Surrogate-model predictions

Crystal; Symmetry; Case; Method; Binding energy of the pair in charge state -2 [eV]
monoclinic HfO2; P21/c; interstitial Li immediately neighbouring a single F interstitial; ML-predicted HSE06; 0.16